Task: estimate the ML-r2SCAN result for Cs3CrH6 (space group Fm-3m).
Answer: hole DOS mass m$_{dh}$ 34 m₀

Task: estimate the ML-r2SCAN result for In$_{8}$Ta$_{4}$SiSe$_{14}$S$_{2}$ (space group R3m).
Answer: hole DOS mass m$_{dh}$ 2.3 m₀

Task: estimate the ML-r2SCAN+U result for CrNaF$_{6}$ (space group R$\bar{3}$).
Answer: hole DOS mass m$_{dh}$ 14 m₀

Q: What does ML-r2SCAN+U give for Ba2MnTeO6 (space group Fm-3m)?
A: The hole DOS mass m$_{dh}$ is 3.6 m₀.

Task: estimate the ML-r2SCAN result for RbAgAc2F8 (space group Pmmm).
Answer: hole DOS mass m$_{dh}$ 22 m₀

Task: estimate the ML-r2SCAN+rVV10 result for SeO (space group Fddd).
Answer: hole DOS mass m$_{dh}$ 2.1 m₀

Q: What does ML-r2SCAN+U give for TiMnO$_{4}$ (space group Cccm)?
A: The hole DOS mass m$_{dh}$ is 2.8 m₀.

Task: estimate the ML-r2SCAN result for YScO3 (space group R-3c).
Answer: hole DOS mass m$_{dh}$ 1.8 m₀

Q: What does ML-r2SCAN+rVV10 give for SnCs$_{2}$Se$_{2}$S (space group C2/m)?
A: The hole DOS mass m$_{dh}$ is 3.8 m₀.

Task: estimate the ML-r2SCAN result for RbLiCaBPO6 (space group R3m).
Answer: hole DOS mass m$_{dh}$ 5 m₀

Q: What does ML-r2SCAN give for C$_{9}$H$_{13}$ClN$_{2}$O$_{6}$ (space group P2$_{1}$)?
A: The hole DOS mass m$_{dh}$ is 11 m₀.

Q: What does ML-r2SCAN+rVV10 give for FrYMgCl6 (space group P312)?
A: The hole DOS mass m$_{dh}$ is 11 m₀.